{"compound": "amorphous Ga63Ti34Y3 oxide", "method": "ML-r²SCAN", "remark": "a learned potential made the glass", "DC dielectric constant": 15.9}
{"compound": "amorphous Fe54Si36Sr10 oxide", "method": "ML-r²SCAN", "remark": "a learned potential made the glass", "DC dielectric constant": 9.2}
{"compound": "melt-quenched amorphous indium-germanium-tellurium-selenium (8 at.% In, 25 at.% Ge, 35 at.% Te and 32 at.% Se)", "method": "ML-r²SCAN", "remark": "a learned potential made the glass", "DC dielectric constant": 18.5}
{"compound": "melt-quenched amorphous germanium-arsenic-antimony-tellurium (10 at.% Ge, 16 at.% As, 9 at.% Sb and 65 at.% Te)", "method": "ML-r²SCAN", "remark": "a learned potential made the glass", "DC dielectric constant": 30.2}
{"compound": "melt-quenched amorphous Si19Al8.5Zr4.9B2.8O64.8", "method": "ML-r²SCAN", "remark": "a learned potential made the glass", "DC dielectric constant": 5.92}
{"compound": "a-Nb0.78Te0.22O2.39", "method": "ML-r²SCAN", "remark": "a learned potential made the glass", "DC dielectric constant": 25.4}
{"compound": "melt-quenched amorphous Hf21.5Si10.4B1.7O66.4", "method": "ML-r²SCAN", "remark": "a learned potential made the glass", "DC dielectric constant": 12.0}
{"compound": "melt-quenched amorphous Ta16.5Sr9.4Hf5.4Si2.4O66.3", "method": "ML-r²SCAN", "remark": "a learned potential made the glass", "DC dielectric constant": 15.0}
{"compound": "melt-quenched amorphous indium-silver-arsenic-selenium (14 at.% In, 7 at.% Ag, 17 at.% As and 62 at.% Se)", "method": "ML-r²SCAN", "remark": "a learned potential made the glass", "DC dielectric constant": 16.9}
{"compound": "amorphous Mo68Al16La16 oxide", "method": "ML-r²SCAN", "remark": "a learned potential made the glass", "DC dielectric constant": 12.2}
{"compound": "melt-quenched amorphous SbS9", "method": "ML-r²SCAN", "remark": "a learned potential made the glass", "DC dielectric constant": 6.85}
{"compound": "melt-quenched amorphous aluminum-carbon-nitrogen (31 at.% Al, 45 at.% C and 24 at.% N, 2.903 g/cc)", "method": "ML-r²SCAN", "remark": "a learned potential made the glass", "DC dielectric constant": 11.6}